Estimates from a network trained on simulations for possibly hypothetical materials (not calculations).

ML-r2SCAN meta-GGA run on orthorhombic Pa2CoB10 [Pbam, #55] finished: magnetization = 0.026 T